Estimates from a network trained on simulations for real and hypothetical materials

## intermetallic Y4Co2Bi3 (C2/m)
ML-DFT-r2SCAN results
formation enthalpy: -0.60 eV per atom